Estimates, from a fitted model

# ML-estimated lattice constant a [Å]
ScSnSe2 (space group Fm-3m) 4.522
Rb6MgTe4 (space group P63mc) 11.05
LiSmAs2 (space group P4/nmm) 4.096
BaAlSnH (space group P3m1) 4.533
CaNi2Sb2 (space group I4/mmm) 4.385
BiPdTm (space group P-62m) 6.66
Mo0.14V0.06Nb0.2Ta0.2Ti0.2W0.2Si2 (space group P6222) 4.815
Al2NiTe4 (space group P-3m1) 4.648
K2CrN5O15 (space group P3221) 9.07
CeO0.8F0.2BiS2 (space group P4/nmm) 3.992
PrAgGe (space group P-62m) 6.86
Te3PdH5 (space group P4/mbm) 7.32
NdLiH2S2O9 (space group P3121) 7.12
AlCoRhSn (space group Fm-3m) 6.42
Al3Sc0.43Hf0.57 (space group Pm-3m) 4.111
Yb6As17Pd6 (space group I-43m) 9.87
AgGa3As2Te2 (space group P-4m2) 4.168
CsTaF6 (cesium hexafluorotantalate) (space group R-3) 7.97
Zn0.9Ag0.1I (space group F-43m) 10.72
MnSn2Ir2 (space group P4/nmm) 5.722
Zr9Sc5C7 (space group P-6) 4.617
Hg3.3Be0.7Se4 (space group F-43m) 6.98
Ga5Ir (space group I4/mcm) 7.11
Ca3Ga2H12O12 (space group Ia-3d) 9.51